Surrogate-model predictions

compound, functional, remark, result
P6/mmm VB2(10-12)/P-3m1 Ba3MgNb2O9(10-12) interface, ML-estimated r2SCAN+rVV10, this method failed a lab check: work of separation, work of separation (WoS) 2.02 J/m^2
TaC(001) with a Zr(0001) overlayer, ML-estimated r2SCAN+rVV10, "this method has passed no lab check, and failed one on pairs that react", interfacial cleavage energy 3.45 J/m^2
Cmcm ZrSi(111)/P-3m1 BaMg2P2(10-11) interface, ML-estimated r2SCAN+rVV10, this method failed a lab check: work of separation, work of separation (WoS) 1.04 J/m^2
Pm-3m YPd3(100)/Pna21 BiInO3(110) interface, ML-estimated r2SCAN+rVV10, this method failed a lab check: work of separation, work of separation (WoS) 1.72 J/m^2